| crystal | space group | system | theory | ΔE_f [eV] |
|---|---|---|---|---|
| AgGaTeSe | I2₁2₁2₁ | neutral missing Se atom, Se-rich growth conditions | ML-r²SCAN+rVV10 | 2.40 |
| Ba₆Ca₂Mg | C2/m | neutral missing Mg atom, Mg-rich growth conditions | ML-r2SCAN | 0.36 |